an ML model of a learned potential predicts that amorphous (SiO₂)₀.₅₂₉(Y₂O₃)₀.₁₇₆(SrO)₀.₂₉₄ has a density ρ of 3.8 g/cc.
ML-r²SCAN gives Sr₃ZnTa₂O₉ (P-3m1, no. 164) a formation energy from the elements of -3.1 eV per atom.
ML-r2SCAN+rVV10 gives the platinum disulfide monolayer/Pt₃Sn(111) interface an unrelaxed separation energy per unit area of 1.2 J/m².
ML-r²SCAN gives amorphous zirconia with a crystalline RhIrN₂ metal gate, interfacial oxygen 2 nm⁻² (remark: a learned potential made the glass; this method failed a lab check) a Φm,eff of 4.8 eV.